| formula | symmetry | case | method | remark | result |
|---|---|---|---|---|---|
| AgCo2O4 | C2/m | - | ML-HSE | - | predicted band gap 0.54 eV |
| monolayer Bi2Se3 on Sb(01-12) | - | - | ML-r²SCAN+rVV10 with HSE06 band edges | this method failed a lab check | electron barrier -0.73 eV |
| Si1−xSnx (x = 0.09375)/In0.1875Al0.5625Ga0.25Sb heterostructure, coherently strained to (001)-oriented InP | - | - | ML-HSE06 + spin-orbit coupling | this method failed a lab check | electron barrier from the first layer into the second 0.80 eV |
| amorphous Ge54Y34S12 | - | - | ML-r²SCAN+rVV10 | a learned potential made the glass | formation energy -0.77 eV/atom |
| Sr2AlSbO5 | P212121 | (011) surface | ML-r²SCAN | - | ionization energy 4.82 eV |
| film of Bi2SiO5(110) on CaHBr(001) | - | - | ML-r²SCAN+rVV10 with HSE06 band edges | - | valence offset (film less substrate) 1.18 eV |
| Cmcm CrB(010) on P63/mmc Ti2AlC(0001) | - | - | ML-r²SCAN+rVV10 | this method failed a lab check | work of separation 5.48 J/m² |
| CrB(111)/tetragonal BaTiO3(210) junction | - | - | ML-r²SCAN+rVV10 | this method failed a lab check | work of separation 1.49 J/m² |